Machine-learning estimates, not calculations

* cubic NbN(100) on tetragonal TiAlN$_2$(001) [rock salt (100)]: estimated r2SCAN+rVV10 work of separation per unit area 1.53 J m⁻²
* Pu2C3-type Y$_2$C$_3$(100) on CsCl-type TmTl(100): estimated r2SCAN+rVV10 work of separation per unit area 2.65 J m⁻²
* δ-Ni$_2$Si(100) on cubic V$_3$Sb(110): estimated r2SCAN+rVV10 work of separation per unit area 5.18 J m⁻²
* hexagonal PdTe(10$\bar{1}$0) on orthorhombic Cu$_2$GeTe$_3$(010): estimated r2SCAN+rVV10 work of separation per unit area 0.91 J m⁻²
* α-Al(110) on cubic ScSb(100): estimated r2SCAN+rVV10 work of separation per unit area 1.04 J m⁻²
* hexagonal BaAgP(10$\bar{1}$0) on hexagonal BeO(11$\bar{2}$0): estimated r2SCAN+rVV10 work of separation per unit area 0.4 J m⁻²
* tetragonal Sr$_3$Ti$_2$O$_7$(001) on tetragonal LaCuOS(102): estimated r2SCAN+rVV10 work of separation per unit area 1.04 J m⁻²
* tetragonal Sn(110) on cubic SrF$_2$(111): estimated r2SCAN+rVV10 (remark: this method failed a lab check: work of separation) work of separation per unit area 0.26 J m⁻²
* I4/mmm Pt2Si(101) on P63/mmc Mg(0001): estimated r2SCAN+rVV10 work of separation per unit area 2.52 J m⁻²
* cubic SrO(100) on tetragonal Ba$_2$OTe(001): estimated r2SCAN+rVV10 work of separation per unit area 0.38 J m⁻²
* bcc Na(110) on cubic LaPt$_2$(100): estimated r2SCAN+rVV10 work of separation per unit area 1.23 J m⁻²
* monoclinic Ga$_2$O$_3$(100) on cubic TiCoSb(100): estimated r2SCAN+rVV10 work of separation per unit area 0.97 J m⁻²
* Ag(001) on Sr-ended SrVO3(001) (cubic perovskite structure): estimated r2SCAN+rVV10 (remark: this method has passed no lab check, and failed one on pairs that react) interface separation energy 0.86 J m⁻²
* NaCl-type NdTe(100) on orthorhombic Nb$_2$B$_3$(111): estimated r2SCAN+rVV10 work of separation per unit area 1.92 J m⁻²
* defect chalcopyrite ZnIn$_2$Te$_4$(100) on spinel Co$_3$O$_4$(100): estimated r2SCAN+rVV10 work of separation per unit area 1.31 J m⁻²
* Os(0001) on top of AlPO$_4$(10$\bar{1}$2): estimated r2SCAN+rVV10 (remark: this method failed a lab check: a work of adhesion's change between two substrates) interface separation energy 1.03 J m⁻²
* perovskite KTaO$_3$(100) on TiO$_2$(112) (I4$_1$/amd): estimated r2SCAN+rVV10 work of separation per unit area 1.22 J m⁻²
* hexagonal Tm(0001) on cubic Ir(110): estimated r2SCAN+rVV10 work of separation per unit area 5.46 J m⁻²
* orthorhombic Mo$_2$C(010) on monoclinic TiS$_3$(001): estimated r2SCAN+rVV10 (remark: this method failed a lab check: work of separation) work of separation per unit area 2.16 J m⁻²
* fcc Au(111) on tetragonal TaP(103): estimated r2SCAN+rVV10 work of separation per unit area 1.97 J m⁻²
* orthorhombic Pt$_3$Ge$_2$(100) on cubic CdF$_2$(111): estimated r2SCAN+rVV10 (remark: this method failed a lab check: work of separation) work of separation per unit area 0.69 J m⁻²
* bcc Na(110) on tetragonal ZnGeAs$_2$(110): estimated r2SCAN+rVV10 (remark: this method failed a lab check: work of separation) work of separation per unit area 1.29 J m⁻²
* cubic RhSi(100) on α-Al(100): estimated r2SCAN+rVV10 work of separation per unit area 2.62 J m⁻²
* Zn(0001) on top of Ti-terminated PbTiO$_3$(100): estimated r2SCAN+rVV10 (remark: this method failed a lab check: a work of adhesion's change between two substrates) interface separation energy 0.69 J m⁻²